The following values are all machine-learning estimates of the named functional's results, rather than calculations or measurements. Some random noise has been added.

We consider Ca(111) on Sc2O3(110) with boron at an areal density of 12.5 nm^-2 between them (remark: this method failed a lab check: a work of adhesion's change between two substrates), for which the ML-r2SCAN+rVV10 film-substrate work of separation (including relaxation, with the impurity remaining on the surface where it is more stable) is 1.1 J m⁻².
Estimated relaxed work of separation (impurity left on the energetically preferred surface) for the Mo(110)/V-terminated SrVO3(001) stack with 9.1e14 atoms/cm² of nitrogen between the layers (remark: not checked against measurements) (ML-r2SCAN meta-GGA): about 0.9 J m⁻².
System: the RuAl(110)/WC-terminated W2C(110) boundary decorated with a sheet density of 1.3e15 nitrogen atoms per cm² (remark: not checked against measurements); functional: ML-r2SCAN meta-GGA; interfacial work of separation: about 2.4 J m⁻².
The entry for a film of Ni(001) on N-terminated ε-TaN-structured TaN(11-21) with nitrogen at 8.6 atoms per nm² at the interface (remark: not checked against measurements) records the ML-r2SCAN meta-GGA relaxed separation work (lower of the values for leaving the impurity on the film or on the substrate) as about 2.02 J m⁻².
When an interface holding 8.1 atoms/nm² of carbon between Rh(111) and LiF(001) (remark: not checked against measurements) is treated with ML-r2SCAN meta-GGA, the relaxed work of separation (cost per unit area of detaching the film, with the impurity on the more favourable face) is 0.14 J m⁻².
